Formula & Space group & Case & Functional & Remark & Result \\
\hline
RaCrF5 & P212121 & - & ML-r²SCAN+U and HSE06 & - & high-frequency relative permittivity 2.41 \\
SrPbO2 & P21/m & - & ML-GW (G0W0 from r²SCAN) & - & estimated band gap 3.61 eV \\
ZrPdIn & Amm2 & - & ML-DFT-r2SCAN & - & G 53 GPa \\
Co2O(AsO4) & C2/c & - & ML-r²SCAN+U & - & K0 144 GPa \\
melt-quenched amorphous InAgSiS (atomic ratio In:Ag:Si:S = 21:9:16:54) & - & - & ML-r²SCAN+rVV10 & a learned potential made the glass & formation energy E_f -0.52 eV per atom \\
LaV2Bi & P63/mmc & - & ML-DFT-r2SCAN & - & formation energy from the elements -0.27 eV per atom \\
BaSr2WN4 & Pbca & - & ML-DFT-r2SCAN & - & electron effective mass 1.26 m₀ \\
Si0.6Ho0.4O1.8–InGaP2 interface & - & - & ML-r²SCAN with hybrid band edges & a learned potential made the glass; this method failed a lab check; 4f levels left out & ΔEc (insulator relative to the semiconductor) 2.89 eV \\
melt-quenched amorphous Hf–Ge–O (30 at.% Hf, 3.3 at.% Ge and 66.7 at.% O) & - & - & ML-r²SCAN+rVV10 & a learned potential made the glass & modulus of elasticity in tension 143 GPa \\
Rb3GaF6 & Fm-3m & - & ML-r²SCAN+rVV10 & - & electron effective mass 0.52 m₀ \\
Ba2InPaO6 & Fm-3m & - & ML-DFT-r2SCAN & - & estimated band gap 3.80 eV \\
ordered Ga0.625Al0.375 & Cmmm & - & ML-DFT-r2SCAN & - & formation energy from the elements 0.10 eV per atom \\
interface of In0.0625Al0.75Ga0.1875Sb with In0.25Al0.75As0.5Sb0.5 grown on GaSb(001) & - & - & ML-HSE06 with spin–orbit coupling & this method failed a lab check & ΔEc (second layer relative to the first layer) -0.24 eV \\
melt-quenched amorphous Si–Bi–O (30.8 at.% Si, 3 at.% Bi and 66.2 at.% O) & - & - & ML-r²SCAN with HSE06's shift & a learned potential made the glass; this method failed a lab check & estimated optical gap E_opt from Tauc extrapolation 5.61 eV \\
interface of InAs1−xPx (x = 0.875) with In0.375Al0.5625Ga0.0625As grown on GaAs(001) & - & - & ML-HSE06 with spin–orbit coupling & this method failed a lab check & ΔEv (first layer relative to the second layer) -0.05 eV \\
GaN(0001) with a Nb5Te4 overlayer & - & - & ML-r²SCAN with HSE06 band edges & this method failed a lab check & Schottky barrier height for electrons 0.26 eV \\
Tb3BiTe3Se3 & P32 & Bi vacancy defect & ML-r²SCAN+rVV10 with HSE06 band edges & further charges may be stable; 4f levels left out & (0/-1) thermodynamic transition level above the valence band edge 0.23 eV \\
Tl(0001) on Li2O(110) (antifluorite structure) & - & - & ML-r²SCAN+rVV10 & this method failed a lab check & W_sep 0.55 J/m^2 \\
MgGaAlSe4 & I-4 & - & ML-r²SCAN and r²SCAN+rVV10 & - & static εr 8.1 \\
RbTi5F8 & C2/m & (21-1) surface plane & ML-RPBE & - & E_ads(Cl) from RPBE -1.93 eV \\
TlZn3YO6 & R3m & (11-20) surface plane & ML-DFT-r2SCAN & - & ionisation energy 5.63 eV \\
Sr2MnV3O9 & C2/m & - & ML-r²SCAN+U & - & K0 156 GPa \\
interface of KTaO3 with K0.5Ag0.5Nb0.75Sb0.25O3 grown on PrScO3(001) & - & - & an ML model of a dielectric-dependent hybrid with spin–orbit coupling & this method failed a lab check & ΔEc (second layer relative to the first layer) -0.54 eV \\
Ag2S2O5 & C2 & Ag migration by the interstitial mechanism, charge: 2, path: the easiest & ML-r²SCAN on a learned potential's paths & - & migration barrier Em 0.26 eV \\